| Compound | Symmetry | Functional | Result |
|---|---|---|---|
| Lu4Hf4Pb2C9 | Cmm2 | ML-r²SCAN | B0 154 GPa |
| CsGaS2 | R-3c | ML-r²SCAN | static relative permittivity 7.4 |